| compound | theory | Schottky barrier Φ_n [eV] |
|---|---|---|
| film of Ni(001) on NaF(110) | ML-r²SCAN+rVV10 with HSE06 band edges | 3.16 |
| film of TiN(001) on Nb₂O₅(110) | ML-r²SCAN+rVV10 with HSE06 band edges | 0.55 |
| film of Cu(111) on La₂O₃(0001) | ML-r²SCAN+rVV10 with HSE06 band edges | 2.28 |
| film of Ni(001) on KCl(110) | ML-r²SCAN+rVV10 with HSE06 band edges | 2.26 |
| film of Ir(111) on corundum-type Ga₂O₃(011̄2) | ML-r²SCAN+rVV10 with HSE06 band edges | 1.70 |
| Pt(111) on KBr(110) (rock salt structure) | ML-r²SCAN+rVV10 with HSE06 band edges | 2.92 |
| film of Pd(001) on Na₂O(110) | ML-r²SCAN+rVV10 with HSE06 band edges | 1.36 |
| film of Mo(110) on SrMoO₄(112) | ML-r²SCAN+rVV10 with HSE06 band edges | 0.79 |
| film of Ni(111) on BaWO₄(101) | ML-r²SCAN+rVV10 with HSE06 band edges | 2.50 |
| film of Ru(0001) on Al₂SiO₅(001) | ML-r²SCAN+rVV10 with HSE06 band edges | 3.71 |
| Pd(111) on MgF2(101) (rutile structure) | ML-r²SCAN+rVV10 with HSE06 band edges | 3.94 |
| Al3Sc(111) on SiO2(111) (α-cristobalite structure) | ML-r²SCAN+rVV10 with HSE06 band edges | 4.03 |
| film of TiAl(101) on CaWO₄(112) | ML-r²SCAN+rVV10 with HSE06 band edges | 0.96 |
| film of Nb(110) on La₂SiO₅(100) | ML-r²SCAN+rVV10 with HSE06 band edges | 1.80 |
| film of Ag(111) on BeO(101̄0) | ML-r²SCAN+rVV10 with HSE06 band edges | 5.25 |
| film of Pd(111) on LaPO₄(010) | ML-r²SCAN+rVV10 with HSE06 band edges | 4.29 |
| film of Ce(001) on BAs(110) | ML-r²SCAN+rVV10 with HSE06 band edges | 1.43 |
| film of W(110) on CaMoO₄(112) | ML-r²SCAN+rVV10 with HSE06 band edges | 0.65 |
| film of Mg(0001) on BaF₂(110) | ML-r²SCAN+rVV10 with HSE06 band edges | 2.30 |
| CuPd(110) on KBr(110) (rock salt structure) | ML-r²SCAN+rVV10 with HSE06 band edges | 2.36 |
| Ag(111) on Sr-ended SrSnO3(010) (orthorhombic perovskite structure) | ML-r²SCAN+rVV10 with HSE06 band edges | 1.04 |
| film of Pd(111) on rutile-type GeO₂(101) | ML-r²SCAN+rVV10 with HSE06 band edges | 1.00 |
| film of Be(0001) on Sc₂Si₂O₇(111) | ML-r²SCAN+rVV10 with HSE06 band edges | 2.19 |
| film of Sb(0001) on AlF₃(011̄2) | ML-r²SCAN+rVV10 with HSE06 band edges | 1.79 |
| film of Ag(001) on SrMoO₄(001) | ML-r²SCAN+rVV10 with HSE06 band edges | 0.81 |
| film of Al(001) on YTaO₄(010) | ML-r²SCAN+rVV10 with HSE06 band edges | 0.72 |
| film of Re(0001) on KBr(001) | ML-r²SCAN+rVV10 with HSE06 band edges | 2.25 |
| film of Cd(0001) on BaO-terminated BaTiO₃(001) | ML-r²SCAN+rVV10 with HSE06 band edges | 1.35 |
| film of CuZn(110) on YAlO₃(010) | ML-r²SCAN+rVV10 with HSE06 band edges | 3.85 |
| film of Ir(111) on Sr-terminated SrHfO₃(101) | ML-r²SCAN+rVV10 with HSE06 band edges | 3.07 |
| film of Pd(111) on Na₂O(111) | ML-r²SCAN+rVV10 with HSE06 band edges | 2.62 |
| film of Rh(001) on corundum-type In₂O₃(112̄0) | ML-r²SCAN+rVV10 with HSE06 band edges | -0.25 |